At the ML-r2SCAN level, AlTa11P12 (aluminum tantalum phosphide) (#155) shows a density of 10 g/cm³. According to ML-r2SCAN+rVV10, CuBe2GaSe4 (copper beryllium gallium selenide) (#31) has a density of 5.1 g/cm³. At the ML-r2SCANh level, HgCdBe2Te4 (mercury cadmium beryllium telluride) (#82) shows a density of 6.2 g/cm³. According to ML-r2SCAN, As10 La15 P6 Sb4 Ti5 (#160) has a density of 5.9 g/cm³. According to ML-r2SCAN+rVV10, Hf1 Se1 Te1 (#11) has a density of 7.5 g/cm³. According to ML-r2SCAN+rVV10, NaZn4P3 (sodium zinc phosphide) (#166) has a density of 4.3 g/cm³. According to ML-r2SCAN+U, Ru(AsO4)F (P-1) has a density of 4.8 g/cm³. According to ML-r2SCAN+rVV10, Cs1 F6 Ge1 K1 (#149) has a density of 3.4 g/cm³. At the ML-r2SCAN level, C2 Cr6 P2 Si5 Y2 (#63) shows a density of 5.2 g/cm³. At the ML-r2SCAN level, Be1 P2 Si1 (#26) shows a density of 2.5 g/cm³. At the ML-r2SCAN+rVV10 level, H12 P8 Se3 (#2) shows a density of 2.1 g/cm³. According to ML-r2SCAN, Bi1 Cd1 Sb1 Zn1 (#19) has a density of 7.4 g/cm³.